Surrogate-model predictions for possibly hypothetical materials (not calculations):

GaGeO₃ in P3̄1m, nitrogen-for-oxygen substitution (N_O), growth conditions giving the lowest defect formation energy
functional: ML-r2SCAN with HSE06 band edges
remark: further charges may be stable
E_form (E_F at midgap): 2.82 eV